Surrogate-model predictions for possibly hypothetical materials.

[ML-HSE06] indium gallium oxide InGa3O6 (P-1, No. 2), La at the In position (La_In) (remark: further charges may be stable): (0/-) thermodynamic transition level above the valence band edge = 4.26 eV
[ML-HSE06] CaZr2TeO8 (Cmmm, No. 65), Sb at the Te position (Sb_Te) (remark: further charges may be stable): (0/-) thermodynamic transition level above the valence band edge = 0.64 eV
[ML-r2SCAN with HSE06 band edges] beta-Ca3Al2N4, Li at the Ca position (Li_Ca) (remark: further charges may be stable): (0/-) thermodynamic transition level above the valence band edge = 0.46 eV
[ML-r2SCAN+rVV10 with HSE06 band edges] Cu2CdSiTe2Se2 (Fmm2), Al on Si's site (remark: further charges may be stable): (0/-) thermodynamic transition level above the valence band edge = 0.03 eV
[ML-HSE06] strontium aluminum tungsten nitride Sr3AlWN5 (Cmcm, No. 63), Li at the Sr position (Li_Sr) (remark: further charges may be stable): (0/-) thermodynamic transition level above the valence band edge = 0.32 eV
[ML-r2SCAN with HSE06 band edges] Zn2TeS (Cm, No. 8), Li at the Zn position (Li_Zn) (remark: further charges may be stable): (0/-) thermodynamic transition level above the valence band edge = 0.05 eV
[ML-DD-RSH-CAM] TiSnO4 (I41md), Al on Ti's site (remark: further charges may be stable): (0/-) thermodynamic transition level above the valence band edge = 1.22 eV
[ML-DD-RSH-CAM] stannite Ag2CdSnS4, N at the S position (N_S) (remark: further charges may be stable): (0/-) thermodynamic transition level above the valence band edge = 1.07 eV